* amorphous Ga51Al35Ca14 oxide: ML-r²SCAN+rVV10 (remark: a learned potential made the glass) ρ 4.12 g cm⁻³
* melt-quenched amorphous Si8Ta60Zr32: ML-r2SCAN (remark: a learned potential made the glass) ρ 12.00 g cm⁻³
* glassy Zr0.43Ti0.32Hf0.25O2: ML-r²SCAN+rVV10 (remark: a learned potential made the glass) ρ 6.07 g cm⁻³
* amorphous Hf63Si29Ta8 oxide: ML-r²SCAN+rVV10 (remark: a learned potential made the glass) ρ 7.12 g cm⁻³
* amorphous Hf76Co24 oxynitride with 40% N: ML-r²SCAN+rVV10 (remark: a learned potential made the glass) ρ 9.33 g cm⁻³
* amorphous As21Si20Se59: ML-r²SCAN+rVV10 (remark: a learned potential made the glass) ρ 3.68 g cm⁻³
* glassy N39Sn16Ta45: ML-r2SCAN (remark: a learned potential made the glass) ρ 11.67 g cm⁻³
* glassy W0.76Ba0.24O2.52: ML-r²SCAN+rVV10 (remark: a learned potential made the glass) ρ 5.73 g cm⁻³